Surrogate-model predictions

Calculations on interstitial O next to interstitial Hf in monoclinic HfO2 in P21/c with ML-estimated hybrid DFT (HSE06) yield a binding energy (positive if they attract) (Hf_i(0) + O_i(-2) → Hf_i–O_i(-2)) of 0.57 eV.
Calculations on a substitutional Sn impurity at the Ga site next to a substitutional Ag impurity at the Ga site in monoclinic Ga2O3 with estimated hybrid DFT (HSE06) yield a binding energy (positive if they attract) (Ag_Ga(-2) + Sn_Ga(+1) → Ag_Ga–Sn_Ga(-1)) of 0.85 eV.
With estimated hybrid DFT (HSE06), we obtain for a substitutional S impurity at the C site next to a substitutional O impurity at the Si site in 3C-CSi in F-43m a binding energy (positive if they attract) (between neutral defects) of 2.47 eV.
Calculations on P on O's site next to interstitial Na in theta-Al2O3 in C2/m with ML-estimated hybrid DFT (HSE06) yield a binding energy (positive if they attract) (P_O(+3) + Na_i(+1) → P_O–Na_i(+4)) of -1.16 eV.
Calculations on Cd on Zn's site next to F on O's site in InGaZnO4 in P2/m (an ordered alloy) with surrogate hybrid DFT (HSE06) yield a binding energy (positive if they attract) (between neutral defects) of 0.09 eV.
Calculations on Se on Si's site next to interstitial vanadium (V, which isn't a vacancy) in diamond cubic Si in Fd-3m with ML-predicted hybrid DFT (HSE06) yield a binding energy (positive if they attract) (Se_Si(0) + vanadium_i(+1) → Se_Si–vanadium_i(+1)) of 1.23 eV.